Estimates, from a fitted model

Each compound, then its ML-estimated highest Raman-active frequency [cm⁻¹]
TiKGe₂O₆: 920
SnZn₂Se₄ (Pnma, No. 62): 240
CuCd₂O₂Br₂: 580
TaGa2F11: 730
Br₂Ca₂CuTe₂: 250
PtNa₂N₂: 810
YAgRb₂F₆: 500
NiGa₂Te₄: 250
CSN: 2500
PdPrO₂: 580
BaS₃Mo: 420
Nb3.6Ge0.4: 250
Mn₃Ti₃Sr₆Si₂O₂₂: 890
Sr₀.₉₄Mn₀.₆₀₇₅Fe₀.₂₀₂₅Te₁.₁₇O₆: 800
K₃RhC₆Tl₆ (Pbcn, No. 60): 1200
Bi0.2Y1.8O3 (P63/mmc): 670
NiS3O10: 1400
AlNaH₈N₄: 3500
ZnSnBN3: 1200
K18Na2Ge17: 310
LiAu(BCl4)4: 890
Ti₃Fe₂Na₂O₁₀: 790
VRbOF₄ (P2₁/c, No. 14): 1000
Mg₀.₈₆Al₀.₁₄B₂ (P6/mmm, No. 191): 810